Estimates, from a fitted model

Each compound, then its ML-estimated band gap [eV]
Cu0.96Ca0.04O is 1.23
CdEuS4Sn is 2.22
Cs2Nd2O10Ru3 is 0.51
CrSb4SiZn is 0.23
CoHI2 is 2.18
Rb0.5Li0.5BiS2 is 0.91
NaYbS1.64Se0.36 is 2.41
Pb2Sn4O9K1.25Rb0.75 is 2.74
N2O3Tb4 is 2.41
Cu3GdO3 is 2.33
In0.7Al0.2As0.3P0.8 is 1.56
Mg2Ge0.63Si0.37 is 0.73
Ba3BiHO4 is 2.20
I4In2S2Sn2Te is 1.59
AgInSe4Si is 2.17
K2FeSi3Li8 is 0.69
Sn0.5Pt0.5O2 is 2.26
GdPdSeN is 0.87
Sc0.15Y0.85N is 1.56
B3AgS10P2 is 2.77
CdO11Ta4 is 4.19
BiGaTb4Te9 is 0.57
Zn2Cr2Cd2As4S17 is 1.79
O0.8C0.2S0.56 is 4.50